Surrogate-model predictions

| formula | case | theory | E_bind for neutral pair from neutral constituents (positive if bound) [eV] |
|---|---|---|---|
| monoclinic HfO2 | interstitial Cu next to interstitial Cu | estimated HSE06 | 1.31 |